Machine-learning estimates, not calculations

## monoclinic ZrO2, complex of a vacant Zr site and C on the O site
ML-HSE results
binding energy ((C_O-Vac_Zr) (q = 0) formed from C_O (q = +4) + Vac_Zr (q = -4), isolated defects minus complex): 5.59 eV

## h-BN, complex of interstitial Co and S on the N site
estimated HSE results
binding energy ((S_N-Co_i) (q = +2) formed from S_N (q = +1) + Co_i (q = +1), isolated defects minus complex): -1.3 eV

## cassiterite (SnO2), complex of Y on the Sn site and C on the O site
estimated HSE results
binding energy ((C_O-Y_Sn) (q = +3) formed from C_O (q = +4) + Y_Sn (q = -1), isolated defects minus complex): 2.21 eV

## α-quartz GeO2 in P3121, Ga on Ge's site next to Zn on Ge's site
surrogate HSE results
binding energy (Fermi level in the middle of the gap, isolated defects minus complex): -0.37 eV

## quartz (SiO2) in P3221, complex of Na on the Si site and Ge on the Si site
ML-estimated HSE results
binding energy ((Ge_Si-Na_Si) (q = 0) formed from Ge_Si (q = 0) + Na_Si (q = 0), isolated defects minus complex): 0.54 eV

## diamond cubic Si in Fd-3m, complex of interstitial Fe and a Bi substitutional
surrogate HSE results
binding energy (Fermi level at the valence band maximum, isolated defects minus complex): -0.37 eV

## 2H-MoS2 in P63/mmc, Si on Mo's site next to interstitial Mn
estimated HSE results
binding energy ((Si_Mo-Mn_i) (q = 0) formed from Si_Mo (q = -2) + Mn_i (q = +2), isolated defects minus complex): 2.47 eV

## α-SnO, complex of N on the O site and As on the O site
ML-predicted HSE results
binding energy (Fermi level in the middle of the gap, isolated defects minus complex): -0.04 eV

## HfSiO4 in I41/amd, complex of Zn on the Si site and Se on the O site
ML-estimated HSE results
binding energy (neutral pair from neutral constituents, isolated defects minus complex): 3.26 eV

## cubic diamond (C), complex of a Sc substitutional and a Be substitutional
ML-predicted HSE results
binding energy (Fermi level in the middle of the gap, isolated defects minus complex): 2.76 eV

## zinc-blende AlAs in F-43m, complex of a native Al interstitial and Be on the Al site
estimated HSE results
binding energy ((Be_Al-Al_i) (q = +2) formed from Be_Al (q = -1) + Al_i (q = +3), isolated defects minus complex): 1.86 eV

## beta-Si3N4 in P63/m, complex of La on the Si site and Al on the Si site
ML-predicted HSE results
binding energy ((Al_Si-La_Si) (q = +1) formed from Al_Si (q = 0) + La_Si (q = +1), isolated defects minus complex): 0.62 eV

## wurtzite AlN in P63mc, complex of a vacant N site and Ba on the Al site
ML-predicted HSE results
binding energy ((Ba_Al-Vac_N) (q = -1) formed from Ba_Al (q = -1) + Vac_N (q = 0), isolated defects minus complex): 2.2 eV

## rhombohedral perovskite LaAlO3, complex of a vacant O site and Be on the La site
ML-predicted HSE results
binding energy ((Be_La-Vac_O) (q = 0) formed from Be_La (q = -1) + Vac_O (q = +1), isolated defects minus complex): 0.58 eV

## α-GaN, complex of Sc on the Ga site and Lu on the Ga site
ML-predicted HSE results
binding energy ((Lu_Ga-Sc_Ga) (q = 0) formed from Lu_Ga (q = 0) + Sc_Ga (q = 0), isolated defects minus complex): -0.01 eV

## 4H-SiC in P63mc, Be on Si's site next to vanadium (V, which isn't a vacancy) on Si's site
ML-estimated HSE results
binding energy ((Be_Si-vanadium_Si) (q = -1) formed from Be_Si (q = -1) + vanadium_Si (q = 0), isolated defects minus complex): 1.14 eV